compound	functional	remark	Φ_Bn [eV]
PdTe₂/ML α-In₂Se₃ (tetrahedral In down)	ML-r²SCAN+rVV10 with HSE06 band edges	this method failed a lab check	0.70
TiC(100)/ML SnO	ML-r²SCAN+rVV10 with HSE06 band edges	this method failed a lab check	1.59